Machine-learning estimates, not calculations

| Formula | Functional | Remark | Result |
|---|---|---|---|
| Pm-3m TmIn3(110) on Pnnm PtO2(110) | ML-predicted r²SCAN+rVV10 | this method failed a lab check: work of separation | interface separation energy 3.9 J m⁻² |
| LaSeF(0001) covered by rhombohedral Al2O3(0001) | ML-predicted r²SCAN+rVV10 | - | interface separation energy 1.45 J m⁻² |
| NiB(010) covered by Co2FeAl(100) | ML-predicted r²SCAN+rVV10 | - | interface separation energy 5.21 J m⁻² |
| NiB(010) covered by NdMg2(100) | ML-predicted r²SCAN+rVV10 | - | interface separation energy 2.62 J m⁻² |
| YB6(110) covered by CaAg(001) | ML-predicted r²SCAN+rVV10 | - | interface separation energy 2.56 J m⁻² |
| YPO4(100) covered by Th(111) | ML-predicted r²SCAN+rVV10 | this method failed a lab check: work of separation | interface separation energy 1.2 J m⁻² |
| Ba3V2O8(01-12) covered by ZrOS(110) | ML-predicted r²SCAN+rVV10 | - | interface separation energy 1.3 J m⁻² |
| VFeSb(110) covered by Mg3NF3(100) | ML-predicted r²SCAN+rVV10 | - | interface separation energy 1.09 J m⁻² |
| BaTe2(101) covered by Ta3S2(010) | ML-predicted r²SCAN+rVV10 | this method failed a lab check: work of separation | interface separation energy 0.44 J m⁻² |
| Bi2OS2(001) covered by Zr(0001) | ML-predicted r²SCAN+rVV10 | this method failed a lab check: work of separation | interface separation energy 3.3 J m⁻² |
| Pnnm PtGe2(110) on Pm-3m YbHg(110) | ML-predicted r²SCAN+rVV10 | - | interface separation energy 2 J m⁻² |
| As2Te3(001) covered by V(100) | ML-predicted r²SCAN+rVV10 | this method failed a lab check: work of separation | interface separation energy 3.51 J m⁻² |
| MoP(10-11) covered by Cd(10-10) | ML-predicted r²SCAN+rVV10 | - | interface separation energy 2.25 J m⁻² |
| MoO3(100) covered by ScB12(111) | ML-predicted r²SCAN+rVV10 | this method failed a lab check: work of separation | interface separation energy 1.87 J m⁻² |
| Sr4P2O(101) covered by BeS(110) | ML-predicted r²SCAN+rVV10 | - | interface separation energy 0.59 J m⁻² |
| Fd-3m LaRh2(111) on P63/mmc Lu(0001) | ML-predicted r²SCAN+rVV10 | - | interface separation energy 2.98 J m⁻² |
| InGaAs2(100) [zincblende (110)] covered by InS(100) | ML-predicted r²SCAN+rVV10 | - | interface separation energy 0.76 J m⁻² |
| Cmce CoGe2(110) on Fm-3m Cu(110) | ML-predicted r²SCAN+rVV10 | - | interface separation energy 2.77 J m⁻² |
| Ga(010) on YTaO4(010) (M′-fergusonite structure) | ML-predicted r²SCAN+rVV10 | this method failed a lab check: a work of adhesion's change between two substrates | work of interfacial separation per unit area 0.66 J m⁻² |
| Zr(10-10) covered by Na(100) | ML-predicted r²SCAN+rVV10 | - | interface separation energy 1.11 J m⁻² |
| body-centered cubic W(110) covered by V3Sn(111) | ML-predicted r²SCAN+rVV10 | - | interface separation energy 4.79 J m⁻² |
| NaScO2(10-14) covered by cubic GaN(100) | ML-predicted r²SCAN+rVV10 | - | interface separation energy 1.54 J m⁻² |
| Pnma Co2Si(100) on P63/m Nb3Te4(10-10) | ML-predicted r²SCAN+rVV10 | - | interface separation energy 2.43 J m⁻² |
| Rb2Se3(010) covered by LaPb3(100) | ML-predicted r²SCAN+rVV10 | this method failed a lab check: work of separation | interface separation energy 0.99 J m⁻² |